Machine-learning estimates, not calculations

According to ML-estimated r²SCAN+rVV10, C2/m NbSb2 (20-1)/Pna2_1 BeSiN2 (100) (remark: this method failed a lab check: work of separation) has a work of separation of 1.56 J/m². At the ML-estimated r²SCAN+rVV10 level, Cmcm Hf3AlN(010) on P63/mmc ScAl3C3(0001) (remark: this method failed a lab check: work of separation) shows a work of separation of 2.35 J/m². According to ML-estimated r²SCAN+rVV10, P6_222 NbGe2 (10-10)/R-3m Pt3Te4 (0001) has a work of separation of 1.35 J/m². At the ML-estimated r²SCAN+rVV10 level, I4/mmm Ba4As2O(001) on Cmcm Gd3NbO7(010) shows a work of separation of 1.08 J/m². At the ML-estimated r²SCAN+rVV10 level, Fm-3m Pd (100)/R-3m NaHoS2 (10-14) (remark: this method failed a lab check: work of separation) shows a work of separation of 1.71 J/m². At the ML-estimated r²SCAN+rVV10 level, the Ta-terminated ε-Fe2N-structured Ta2N (0001)/V (110) interface (remark: this method has passed no lab check, and failed one on pairs that react) shows a work of separation of 5.64 J/m². At the ML-estimated r²SCAN+rVV10 level, C2/m TaSb2(20-1) on Fd-3m Ge(100) (remark: this method failed a lab check: work of separation) shows a work of separation of 1.17 J/m². At the ML-estimated r²SCAN+rVV10 level, P-3m1 Cs2PtC2 (10-10)/Pnma CaSnO3 (100) shows a work of separation of 0.64 J/m².